A fitted model's guesses for materials that may not exist (not first-principles results).

When a-Ge49Nb51 is calculated with ML-r²SCAN+rVV10 (remark: a learned potential made the glass), the tensile modulus is 120 GPa.
When a-Al0.51Lu0.26Hf0.23O1.615 is calculated with ML-r²SCAN+rVV10 (remark: a learned potential made the glass), the tensile modulus is 138 GPa.
We ran ML-r²SCAN+rVV10 on a-Al0.45Nb0.29Bi0.26O1.79 (remark: a learned potential made the glass) and found that its tensile modulus is 86 GPa.
We ran ML-r²SCAN+rVV10 on a-Sb18Te52Ti30 (remark: a learned potential made the glass) and found that its tensile modulus is 35.2 GPa.